Eu2GeMoO8 (space group I-4); ML-DD-RSH-CAM; estimated band gap: 4.2 eV
ScGa3(BO3)4 (space group P-1); ML-HSE06; estimated band gap: 6.6 eV